Estimates, from a fitted model

# ML-estimated volume modulus [GPa]; ML-estimated modulus of rigidity [GPa]; ML-estimated formation enthalpy [eV atom⁻¹]; ML-estimated Debye temperature [kelvins]; ML-estimated T_m [K]
Cr6H7: 139 90 -0.05 661 1200
Nd4Cr6Ni3Te12S6: 53 26 -0.91 218 1300
Ge0.8Ni6.32W0.8712Te0.0088 [Pm-3m, no. 221]: 214 90 -0.14 382 1500
As2CuLa: 86 39 -0.93 276 1500
Co3P1.94As0.06O8: 81 38 -2.04 459 1400
LiTa2O6 [Fd-3m]: 143 76 -2.98 430 1900
BaYScF8 [C2/m]: 69 33 -4.28 355 1200
Cl2Eu2O [Ibam]: 45.7 23 -2.96 232 1400
Bi2CdMnO6: 115 47 -1.46 301 1300
VCu: 154 60 0.05 397 1400
Fe3P0.15Se0.85: 112 40 -0.14 291 1200
Nb3.9Ge0.1: 179 37 -0.06 276 2500
Si0.1Ge0.9C [P63mc]: 192 150 0.12 734 1800
Cs3N: 10.3 3.8 -0.11 86.5 570
H2NiO5Se: 54 30 -1.04 403 840
HoMg2: 45.9 25 -0.11 276 1200
CoO3Pd: 177 70 -0.91 426 1300
Hg0.101Sr0.909Sn1.01Fe0.01Si0.98O5: 115 53 -2.74 440 1800
HfNi4As2: 174 64 -0.56 335 1600
SrEu2Sb2: 37.2 24 -1.29 195 1700
Y0.75Er0.25PO4 [I41/amd, no. 141]: 144 63 -3.40 537 1900
Ti2.9Hf0.1N1.29: 189 110 -1.29 565 2400
Ho2Pt12Sb7: 151 38 -0.66 194 1600
CeZn2.85Cd0.15P3: 73 41 -0.74 328 1500